Crystal & Functional & Remark & ε(0) \\
\hline
amorphous Ti$_{15.7}$Ta$_{8.3}$Hf$_{5.4}$Si$_{2.6}$O$_{68.1}$ & ML-r2SCAN & a learned potential made the glass & 20.6 \\
amorphous tin-antimony-phosphorus-selenium (18 at.% Sn, 28 at.% Sb, 18 at.% P and 36 at.% Se) & ML-r2SCAN & a learned potential made the glass & 36.4 \\
amorphous Sn$_{15.8}$In$_{15.1}$La$_{5.9}$O$_{63.2}$ & ML-r2SCAN & a learned potential made the glass & 16.6 \\
amorphous niobium-germanium-silicon-selenium (28 at.% Nb, 27 at.% Ge, 32 at.% Si and 13 at.% Se) & ML-r2SCAN & a learned potential made the glass & 18.5 \\
amorphous Si42Y39Hf19 oxide & ML-r2SCAN & a learned potential made the glass & 11.7 \\
amorphous silver-germanium-antimony-sulfur (9 at.% Ag, 30 at.% Ge, 23 at.% Sb and 38 at.% S) & ML-r2SCAN & a learned potential made the glass & 23.2 \\
amorphous ITO (In:Sn = 80:20) & ML-r2SCAN & a learned potential made the glass & 16.0 \\
amorphous Zn$_{37.5}$Hf$_{11.9}$O$_{29.4}$N$_{21.3}$ & ML-r2SCAN & a learned potential made the glass & 16.7 \\
amorphous Zr$_{21.5}$Hf$_{10.4}$La$_{1.7}$O$_{66.4}$ & ML-r2SCAN & a learned potential made the glass & 22.7 \\
amorphous Si76Al12P12 oxide & ML-r2SCAN & a learned potential made the glass & 4.03 \\
amorphous B$_{21.1}$Ti$_{11.7}$Sc$_{4.9}$O$_{62.3}$ & ML-r2SCAN & a learned potential made the glass & 10.7 \\
amorphous Ta79Si21 oxide & ML-r2SCAN & a learned potential made the glass & 14.1 \\